Surrogate-model predictions

With ML-estimated r²SCAN+rVV10, we obtain for Pm-3m TiRe(110) on I41/amd Mo2N(001) an ideal work of separation (W_sep) of 4.6 J/m^2.
Calculations on LaCuOS(102) [P4/nmm] on a BiOCl(001) [P4/nmm] substrate with ML-estimated r²SCAN+rVV10 yield an ideal work of separation (W_sep) of 0.6 J/m^2.
Calculations on TiC(100) [Fm-3m] on a MgSiAs2(001) [I-42d] substrate with ML-estimated r²SCAN+rVV10 (remark: this method failed a lab check: work of separation) yield an ideal work of separation (W_sep) of 1.3 J/m^2.
With ML-estimated r²SCAN+rVV10, we obtain for AgAlSe2(101) [I-42d] on a TlInSe2(211) [I4/mcm] substrate an ideal work of separation (W_sep) of 0.6 J/m^2.
With ML-estimated r²SCAN+rVV10, we obtain for PdGa(110) [P213] on a Co2FeSi(110) [Fm-3m] substrate an ideal work of separation (W_sep) of 3.1 J/m^2.
With ML-estimated r²SCAN+rVV10, we obtain for CrO2(100) [P42/mnm] on a Cs2TeCl6(110) [Fm-3m] substrate (remark: this method failed a lab check: work of separation) an ideal work of separation (W_sep) of 0.5 J/m^2.
Calculations on Co2AlSi2(0001) [P-3m1] on a Ti4O5(100) [I4/m] substrate with ML-estimated r²SCAN+rVV10 yield an ideal work of separation (W_sep) of 2.5 J/m^2.
With ML-estimated r²SCAN+rVV10, we obtain for PdTe2(0001) [P-3m1] on an Al(110) [Fm-3m] substrate an ideal work of separation (W_sep) of 1.1 J/m^2.
With ML-estimated r²SCAN+rVV10, we obtain for Pd2Si(0001) [P-62m] on a TaS2(0001) [P63/mmc] substrate an ideal work of separation (W_sep) of 1.6 J/m^2.
Calculations on P42/mnm CoGa3(001) on P63cm YInO3(10-10) with ML-estimated r²SCAN+rVV10 (remark: this method failed a lab check: work of separation) yield an ideal work of separation (W_sep) of 1.9 J/m^2.
With ML-estimated r²SCAN+rVV10, we obtain for Fm-3m Pt(100) on Pnma CoB(110) an ideal work of separation (W_sep) of 4.6 J/m^2.
With ML-estimated r²SCAN+rVV10, we obtain for Tl(0001) [P63/mmc] on an Ag(111) [Fm-3m] substrate an ideal work of separation (W_sep) of 1.4 J/m^2.